Machine-learning estimates.

Calculations on Fe4B6O13 (I-43m) with ML-r2SCAN+U and HSE06 yield a static dielectric constant ε0 of 7. Calculations on Cd5(SH)2S3F2 (P21/m) with ML-HSE06+D3 yield a ΔHf of -1.0 eV/atom. With ML-HSE06, we obtain for Pb2MgCl6 (P-3) a predicted band gap Eg of 4.9 eV. Calculations on amorphous Si61B39 oxynitride with 41% N with ML-r2SCAN with HSE06's shift (remark: a learned potential made the glass; this method failed a lab check) yield a predicted Tauc gap of 5.2 eV.